## KPdHP3O10 (space group C2/c)
ML-r2SCAN+U shifted to the HSE06 gap results
lowest photon energy with direct absorption coefficient α_dir ≥ 1 μm⁻¹: 2.6 eV

## Au₈Zn₃Fe₂ (space group Cmmm)
ML-r2SCAN results
imaginary part of the interband dielectric function at 0.75 eV: 76

## CaGeSiO₅ (space group C2/c)
ML-r2SCAN results
bulk modulus B: 145 GPa

## LaY₂FeCo₆Ru₂ (space group P1)
ML-r2SCAN results
imaginary part of the interband dielectric function at 2 eV: 27

## CuSnLiN3 (space group P3m1)
ML-r2SCAN+rVV10 results
atomization energy per atom: 4.0 eV/atom

## ZnSe (space group F-43m), interstitial Co
ML-r2SCAN, against HSE06's band edges results
deepest defect level measured from the nearest band edge: 0.7 eV

## Pt₁₄PTe₁₃ (space group P4mm)
ML-r2SCAN results
universal elastic anisotropy (A_U): 1.4

## Y5AgS8 (space group I-4)
ML-HSE06 results
electronic polarizability α_e: 48 Å³ per formula unit